Calculated results with some random noise added

La2O3 (P-3m1), Ti migration by the vacancy mechanism, hexagonal, on La's site, paired with a vacancy of La, charge -2 by approximate hybrid DFT (HSE06) => migration barrier within the (0 0 1) plane 1.84 eV
C (Fd-3m), As on C's site next to B on C's site by approximate hybrid DFT (HSE06) => binding energy (energy cost of separating the pair) for neutral pair from neutral constituents 6.05 eV
monoclinic Hf1 O4 Zr1 (Pc, monoclinic), lanthanum-lanthanum pair (LaHf–LaHf), an ordered alloy by approximate hybrid DFT (HSE06) (remark: the host may rearrange around La_Hf–La_Hf(0); La_Hf–La_Hf(-2) can rearrange into a lower defect; La_Hf–La_Hf can rearrange into a lower defect) => ε(0/−2) − E<sub>v</sub> 1.09 eV
wurtzite GaN, aluminum-germanium pair (AlGa–GeGa) by approximate hybrid DFT (HSE06) => binding energy (energy cost of separating the pair) for neutral pair from neutral constituents -0.51 eV
diamond cubic Si, aluminum-sulfur pair (AlSi–SSi) by approximate hybrid DFT (HSE06) => binding energy (energy cost of separating the pair) for neutral pair from neutral constituents 2.05 eV
4H-SiC (P6<sub>3</sub>mc, hexagonal), beryllium-fluorine pair (Be<sub>Si</sub>–F<sub>i</sub>) by approximate hybrid DFT (HSE06) (remark: the host may rearrange around Be_Si–F_i(+1); Be_Si–F_i can rearrange into a lower defect) => binding energy (energy cost of separating the pair) for Be<sub>Si</sub> (q = 0) + F<sub>i</sub> (q = +1) → (Be<sub>Si</sub>-F<sub>i</sub>) (q = +1) 2.63 eV
α-Al<sub>2</sub>O<sub>3</sub>, magnesium-nitrogen pair (MgAl–NO) by approximate hybrid DFT (HSE06) (remark: Mg_Al–N_O(+4) can rearrange into a lower defect; Mg_Al–N_O(+4) may not be converged) => binding energy (energy cost of separating the pair) for Mg<sub>Al</sub> (q = +1) + N<sub>O</sub> (q = +3) → (Mg<sub>Al</sub>-N<sub>O</sub>) (q = +4) 2.07 eV
InGaZnO4 (P2/m), Ga on Zn's site next to a vacancy of O, an ordered alloy by approximate hybrid DFT (HSE06) => binding energy (energy cost of separating the pair) for neutral pair from neutral constituents -0.31 eV
bixbyite In2O3 (Ia-3), F on O's site next to N on O's site by approximate hybrid DFT (HSE06) => ε(+3/+2) − E<sub>v</sub> 1.35 eV
zinc-blende GaSb (F-43m, cubic), silicon hopping between interstitial positions, q=+2 by approximate DFT (r2SCAN) => E<sub>m</sub> (3D) 0.95 eV
wurtzite AlN (P6<sub>3</sub>mc, hexagonal), tantalum hopping between interstitial positions, q=+2, unpaired electrons: 1 by approximate DFT (r2SCAN) => migration barrier within the (0 0 1) plane 1.48 eV
zinc-blende AlAs (F-43m, cubic), tellurium-vacancy pair (TeAs–VAs) by approximate hybrid DFT (HSE06) (remark: Te_As–v_As can rearrange into a lower defect) => ε(+2/0) − E<sub>v</sub> 0.67 eV